ML estimates for materials that may not exist.

Calculations on amorphous Si0.64Al0.18Ca0.18OxNy (N/(N+O) = 0.64) with ML-DFT-r2SCAN (remark: a learned potential made the glass) yield a low-frequency dielectric constant of 9.